Machine-learning estimates, not calculations

Within ML-HSE06, a vacancy of O next to interstitial C in α-quartz SiO2 (remark: shallow levels aren't counted) is found to have a location of ε(+3/+2) above the valence band edge of 0.09 eV. Within ML-HSE06, F on O's site next to P on Ti's site in anatase TiO2 in I41/amd (remark: shallow levels aren't counted) is found to have a (+2/0) level measured from the valence band maximum of 3.51 eV. Within ML-predicted HSE06, a single Si vacancy paired with P occupying one Si site at nearest-neighbour distance in 4H-SiC (remark: shallow levels aren't counted) is found to have a 0/-1 ionization level above the VBM of 1.85 eV. Substitutional Al on the Hf sublattice next to Te at an O site in m-HfO2 was studied in surrogate HSE06 (remark: shallow levels aren't counted), where its +7/+5 level, VBM-referenced equals 0.59 eV. Within surrogate HSE06, the Si_O-Sn_Al complex in rhombohedral LaAlO3 in R-3c (remark: shallow levels aren't counted) is found to have a transition level above valence band (+7/+5) of 1.52 eV. The 1NN complex of substitutional Re on the Ga site with Sb occupying one Ga site in wurtzite GaN was studied in estimated HSE06 (remark: shallow levels aren't counted), where its position of the +3/+2 level above the VBM equals 1.64 eV. The Fe_Zr-V_Hf complex in Hf0.5Zr0.5O2 in hafnia's polar orthorhombic form, with Hf and Zr in alternate (001) planes was studied in ML-predicted HSE06 (remark: shallow levels aren't counted), where its transition level above valence band (-3/-5) equals 2.15 eV. Zn on Sn's site next to Zr on Sn's site in α-SnO was studied in ML-predicted HSE06 (remark: shallow levels aren't counted), where its position of the -1/-2 level above the VBM equals 0.52 eV.